Estimates for ideal, clean interfaces

When P4_2/mnm molybdenum dioxide (100) with a Pnma trinickel boride (010) overlayer is calculated with ML-predicted r2SCAN+rVV10, the work of separation is 2.13 J/m².

We ran ML-predicted r2SCAN+rVV10 on the aluminum (001)/sinoite-type disilicon dinitride oxide (110) interface (remark: this method failed its lab check) and found that its work of separation is 1.58 J/m².

When Fddd BaAu2P4 (001) with an I4/mcm Pt3Ge (112) overlayer is calculated with ML-predicted r2SCAN+rVV10 (remark: this method failed a lab check: work of separation), the work of separation is 2.06 J/m².

We ran ML-predicted r2SCAN+rVV10 on I-42d copper aluminum ditelluride (110) with a Pm-3m Cu3Au (110) overlayer (remark: this method failed a lab check: work of separation) and found that its work of separation is 1.39 J/m².

When I4/mmm TaNi2 (110) with a P6/mmm zirconium diboride (10-11) overlayer is calculated with ML-predicted r2SCAN+rVV10, the work of separation is 4.26 J/m².

We ran ML-predicted r2SCAN+rVV10 on P6_222 chromium disilicide (10-10) with an I4/mmm TiGa3 (112) overlayer (remark: this method failed a lab check: work of separation) and found that its work of separation is 3.02 J/m².

When Pm-3m AuZn (111) with a Fm-3m vanadium dihydride (111) overlayer is calculated with ML-predicted r2SCAN+rVV10, the work of separation is 1.71 J/m².

When R-3m strontium orthovanadate (01-12) with a P-62m tantalum nitride (10-10) overlayer is calculated with ML-predicted r2SCAN+rVV10 (remark: this method failed a lab check: work of separation), the work of separation is 1.81 J/m².

When Pm-3m MgPd (110) with a P6_3/mmc rhenium (10-11) overlayer is calculated with ML-predicted r2SCAN+rVV10, the work of separation is 3.66 J/m².

We ran ML-predicted r2SCAN+rVV10 on P6/mmm LaCu2 (10-11) with a R-3m diyttrium carbide (0001) overlayer and found that its work of separation is 1.9 J/m².

When I4_1md niobium phosphide (001) with a Fm-3m silver (100) overlayer is calculated with ML-predicted r2SCAN+rVV10, the work of separation is 2.74 J/m².

We ran ML-predicted r2SCAN+rVV10 on Sr(001) on RhSi(110) (FeSi structure) (remark: this method has passed no lab check, and failed one on pairs that react) and found that its work of separation is 2.03 J/m².

When P6_3mc indium nitride (10-10) with a P4/mmm FeNi (100) overlayer is calculated with ML-predicted r2SCAN+rVV10 (remark: this method failed a lab check: work of separation), the work of separation is 2.45 J/m².

We ran ML-predicted r2SCAN+rVV10 on Pm-3n trichromium silicide (100) with a P2_1/c Pt5Se4 (001) overlayer and found that its work of separation is 2.89 J/m².

We ran ML-predicted r2SCAN+rVV10 on C2/m Ni3Sn4 (001) with a P2_13 PdGa (111) overlayer and found that its work of separation is 2.55 J/m².

When Ag(001) on MoC(10−11) (tungsten carbide structure) is calculated with ML-predicted r2SCAN+rVV10 (remark: this method has passed no lab check, and failed one on pairs that react), the work of separation is 2.35 J/m².

We ran ML-predicted r2SCAN+rVV10 on P6_3/mmc Ti2GaN (0001) with a Pm-3m ruthenium aluminide (100) overlayer and found that its work of separation is 6.09 J/m².

When Fm-3m terbium nitride (100) with a F-43m boron nitride (110) overlayer is calculated with ML-predicted r2SCAN+rVV10, the work of separation is 1.15 J/m².

We ran ML-predicted r2SCAN+rVV10 on Pm-3m TbZn(110) on P4/nmm LiOH(001) (remark: this method failed a lab check: work of separation) and found that its work of separation is 0.86 J/m².

We ran ML-predicted r2SCAN+rVV10 on Cm ScAl3N4(010) [wurtzite (11-20)] on I41/amd SrCu2O2(100) and found that its work of separation is 2.19 J/m².

We ran ML-predicted r2SCAN+rVV10 on Fm-3m vanadium dihydride (111) with a P6_3mc molybdenum mononitride (10-11) overlayer and found that its work of separation is 3.23 J/m².

When P4_2/mnm manganese dioxide (110) with a Fm-3m palladium (111) overlayer is calculated with ML-predicted r2SCAN+rVV10 (remark: this method failed a lab check: work of separation), the work of separation is 1.71 J/m².

When R-3c LaAlO3(10-14) on R-3m Sr3V2O8(01-12) is calculated with ML-predicted r2SCAN+rVV10, the work of separation is 1.27 J/m².

We ran ML-predicted r2SCAN+rVV10 on P6_3/mmc gallium(II) sulfide (0001) with a P6_3/mmc beryllium (0001) overlayer (remark: this method failed a lab check: work of separation) and found that its work of separation is 0.24 J/m².